Estimated by a model fitted to DFT

| compound | functional | work of separation (WoS) [J/m^2] |
|---|---|---|
| hexagonal LiO(0001)/orthorhombic Na2PtO2(011) interface | surrogate r2SCAN+rVV10 | 1.84 |